# ML estimates for known or invented materials

* NbSi2 on F-terminated diamond(110): ML-r2SCAN with HSE06 band edges (remark: this method failed a lab check) electron injection barrier 1.0 eV
* Ge(110)–AuSn interface: ML-r2SCAN with HSE06 band edges (remark: this method failed a lab check) electron injection barrier 0.7 eV
* Ge(001)–Mo2C interface: ML-r2SCAN with HSE06 band edges (remark: this method failed a lab check) electron injection barrier 0.6 eV
* 3C-SiC(001)–TiAl2 interface: ML-r2SCAN with HSE06 band edges (remark: this method failed a lab check) electron injection barrier 0.3 eV
* c-BN(110)–Y3Ge5 interface: ML-r2SCAN with HSE06 band edges (remark: this method failed a lab check) electron injection barrier 2.4 eV
* AlGaN2(10-10)–MgLa interface: ML-r2SCAN with HSE06 band edges (remark: this method failed a lab check) electron injection barrier 1.7 eV
* ErH2 on SiGe(001): ML-r2SCAN with HSE06 band edges (remark: this method failed a lab check; 4f levels left out) electron injection barrier 0.3 eV
* InAlP2(001)–IrGa interface: ML-r2SCAN with HSE06 band edges (remark: this method failed a lab check) electron injection barrier 1.1 eV
* O-terminated diamond(111)–YGe interface: ML-r2SCAN with HSE06 band edges (remark: this method failed a lab check) electron injection barrier 4.0 eV
* N-terminated diamond(001)–Rh3Te2 interface: ML-r2SCAN with HSE06 band edges (remark: this method failed a lab check) electron injection barrier 3.4 eV
* CdSe(000-1)–TiPt8 interface: ML-r2SCAN with HSE06 band edges (remark: this method failed a lab check) electron injection barrier 0.2 eV
* CdTe(110)–V2Ga5 interface: ML-r2SCAN with HSE06 band edges (remark: this method failed a lab check) electron injection barrier 0.2 eV
* GaN(10-10)–Ni2B interface: ML-r2SCAN with HSE06 band edges (remark: this method failed a lab check) electron injection barrier 0.9 eV
* CdZnTe2(110)–NbPd3 interface: ML-r2SCAN with HSE06 band edges (remark: this method failed a lab check) electron injection barrier 0.6 eV
* AlGaN2(000-1)–ZrCr2 interface: ML-r2SCAN with HSE06 band edges (remark: this method failed a lab check) electron injection barrier 1.5 eV
* InGaP2(110)–GdB2 interface: ML-r2SCAN with HSE06 band edges (remark: this method failed a lab check; 4f levels left out) electron injection barrier 0.7 eV
* c-BN(001)–YS interface: ML-r2SCAN with HSE06 band edges (remark: this method failed a lab check) electron injection barrier 3.2 eV
* Mo2N on InAlAs2(110): ML-r2SCAN with HSE06 band edges (remark: this method failed a lab check) electron injection barrier 0.5 eV
* Zr2Si on AlN(10-10): ML-r2SCAN with HSE06 band edges (remark: this method failed a lab check) electron injection barrier 2.4 eV
* Ge(110)–NiAs2 interface: ML-r2SCAN with HSE06 band edges (remark: this method failed a lab check) electron injection barrier 0.6 eV
* c-BN(001)–EuSi2 interface: ML-r2SCAN with HSE06 band edges (remark: this method failed a lab check) electron injection barrier 3.0 eV
* c-BN(001)–Ta5B6 interface: ML-r2SCAN with HSE06 band edges (remark: this method failed a lab check) electron injection barrier 3.0 eV
* AlSb(001)–WIr interface: ML-r2SCAN with HSE06 band edges (remark: this method failed a lab check) electron injection barrier 1.0 eV
* CdSe(000-1)–ScCu2Ga interface: ML-r2SCAN with HSE06 band edges (remark: this method failed a lab check) electron injection barrier -0.1 eV